ML-hybrid DFT (HSE06) predicts that SrCdSbBr (R-3m, #166) has an estimated electronic band gap of 1.0 eV.

ML-hybrid DFT (HSE06) predicts that Sc5MnSbSe6S2 (P21/c) has an estimated electronic band gap of 1.2 eV.

ML-hybrid DFT (HSE06) gives MgTi2O4 (P41212, #92) an estimated electronic band gap of 2.1 eV.

ML-hybrid DFT (HSE06) predicts that MoAuZn (Amm2, #38) has an estimated electronic band gap of 0.0 eV.

an ML model of an optimally tuned hybrid with spin-orbit coupling predicts that K2CdGeBr6 (R3, #146) has an estimated electronic band gap of 3.4 eV.

ML-hybrid DFT (HSE06) predicts that In5AgPo4Se4 (P21/c, #14) has an estimated electronic band gap of 0.9 eV.

ML-hybrid DFT (HSE06) predicts that ZnNiF4 (P-1, #2) has an estimated electronic band gap of 5.8 eV.

ML-hybrid DFT (HSE06) predicts that Mn3FeB4 (Pm, #6) has an estimated electronic band gap of 0.0 eV.

ML-GW (G0W0 from r2SCAN) gives BaAgCuGeS4 (C2, #5) an estimated electronic band gap of 1.8 eV.

ML-hybrid DFT (HSE06) predicts that Ti2MgS6 (P312, #149) has an estimated electronic band gap of 0.9 eV.

ML-DD-r2SCANH with spin-orbit coupling predicts that Rb5SnAs3 (Pnma, #62) has an estimated electronic band gap of 1.6 eV.

ML-hybrid DFT (HSE06) predicts that C13H16As6O (P-1, #2) has an estimated electronic band gap of 3.1 eV.